Surrogate-model predictions

{"formula": "In2O3", "sg": "Ia-3", "case": "vacancy-mediated Cd_In (V_In partner) carrying total charge -4, bixbyite", "xc": "ML-estimated r2SCAN", "migration barrier [eV]": 2.08}
{"formula": "SiC", "case": "W on the Si site paired with a Si vacancy in charge state -1, 4H", "xc": "ML-estimated r2SCAN", "energy barrier for diffusion (excluding formation) [eV]": 3.89}